ML-DFT (r2SCAN) predicts that CaSrAg<sub>4</sub>In<sub>4</sub> (space group P4/mmm) has an elastic constant (C13) of 49 GPa.
ML-DFT (r2SCAN) predicts that SrCu(MoO<sub>3</sub>)<sub>2</sub> (space group C2/c) has an elastic constant (C13) of 83 GPa.
ML-DFT (r2SCAN) gives Ba<sub>3</sub>Fe<sub>2</sub>Te<sub>4</sub>P<sub>3</sub>N<sub>3</sub> (space group P1) an elastic constant (C13) of 23 GPa.
ML-DFT (r2SCAN) gives Y<sub>2</sub>Pd<sub>3</sub>HfGa<sub>4</sub> (space group P-4m2) an elastic constant (C13) of 101 GPa.
ML-DFT (r2SCAN) gives YNi<sub>2</sub>Sb<sub>2</sub> (space group I4/mmm) an elastic constant (C13) of 85 GPa.
ML-r2SCAN+rVV10 gives LaCuZnTe₃ (space group P2₁/m, #11) an elastic constant (C13) of 29 GPa.
ML-DFT (r2SCAN) gives W<sub>2</sub>AuB<sub>2</sub> (space group P4/mbm) an elastic constant (C13) of 219 GPa.
ML-DFT (r2SCAN) gives La<sub>2</sub>PtZn<sub>3</sub> (space group R-3m) an elastic constant (C13) of 63 GPa.
ML-DFT (r2SCAN) predicts that Hf<sub>2</sub>IrAu<sub>3</sub> (space group P4mm) has an elastic constant (C13) of 135 GPa.
ML-DFT (r2SCAN) gives Y<sub>8</sub>Sc<sub>2</sub>Tc<sub>3</sub>Ge<sub>2</sub> (space group P-4) an elastic constant (C13) of 51 GPa.
ML-r2SCAN+U predicts that Sr5Ti5Cr2As12O48 (space group P2) has an elastic constant (C13) of 42 GPa.
ML-r2SCAN+rVV10 and r2SCAN predicts that AgAl<sub>2</sub>SbSe<sub>2</sub> (space group I-4m2) has an elastic constant (C13) of 48 GPa.
ML-DFT (r2SCAN) gives BaMgPdIn2 (space group P4/mmm) an elastic constant (C13) of 20 GPa.
ML-DFT (r2SCAN) gives CeMnCuNi3Ge5 (space group P3m1) an elastic constant (C13) of 77 GPa.
ML-DFT (r2SCAN) gives Mg<sub>2</sub>Ti<sub>2</sub>SnB<sub>2</sub> (space group P-6m2) an elastic constant (C13) of 32 GPa.
ML-DFT (r2SCAN) predicts that PmCo2Si2 (space group I4/mmm) has an elastic constant (C13) of 89 GPa.
ML-DFT (r2SCAN) predicts that Sr<sub>5</sub>Y<sub>2</sub>In<sub>10</sub>Pt (space group I4mm) has an elastic constant (C13) of 28 GPa.
ML-DFT (r2SCAN) predicts that PbGe(BO<sub>3</sub>)<sub>2</sub> (space group R-3) has an elastic constant (C13) of 76 GPa.
ML-DFT (r2SCAN) gives Sr<sub>4</sub>InTaO<sub>8</sub> (space group P-31m) an elastic constant (C13) of 67 GPa.
ML-DFT (r2SCAN) gives Li<sub>18</sub>Ag<sub>10</sub>Pd<sub>5</sub>Au<sub>3</sub> (space group Cm) an elastic constant (C13) of 39 GPa.
ML-r2SCAN+U predicts that MnSc2IrO8 (space group Cmmm) has an elastic constant (C13) of 137 GPa.
ML-DFT (r2SCAN) predicts that BaRh<sub>2</sub>NiGa<sub>4</sub> (space group R-3m) has an elastic constant (C13) of 49 GPa.
ML-r2SCAN+rVV10 gives Se<sub>11</sub>F<sub>6</sub>O<sub>4</sub> (space group P-1) an elastic constant (C13) of 11 GPa.
ML-r2SCAN+rVV10 gives Fe<sub>6</sub>Co<sub>6</sub>SiP<sub>5</sub> (space group P2<sub>1</sub>/m) an elastic constant (C13) of 141 GPa.
ML-DFT (r2SCAN) predicts that Pd5Au4Ge (space group P4/mmm) has an elastic constant (C13) of 154 GPa.
ML-r2SCAN+rVV10 predicts that Cl<sub>3</sub>Bi<sub>2</sub>Cd<sub>6</sub> (space group R-3m) has an elastic constant (C13) of 21 GPa.
ML-DFT (r2SCAN) gives LaRuCuV (space group R3m) an elastic constant (C13) of 61 GPa.
ML-r2SCAN+rVV10 predicts that Ra<sub>2</sub>BiGaS<sub>5</sub> (space group Cmc2<sub>1</sub>) has an elastic constant (C13) of 32 GPa.
ML-DFT (r2SCAN) gives HfZrTi<sub>2</sub>Ga<sub>2</sub>Pt<sub>2</sub> (space group P4mm) an elastic constant (C13) of 127 GPa.
ML-DFT (r2SCAN) gives AcLaSc<sub>2</sub>N<sub>4</sub> (space group P-3m1) an elastic constant (C13) of 85 GPa.
ML-r2SCAN+rVV10 gives YbCd2Tl2 (space group P-3m1) an elastic constant (C13) of 34 GPa.
ML-r2SCAN+rVV10 and r2SCAN predicts that Ca<sub>3</sub>SbP (space group P2<sub>1</sub>/c) has an elastic constant (C13) of 26 GPa.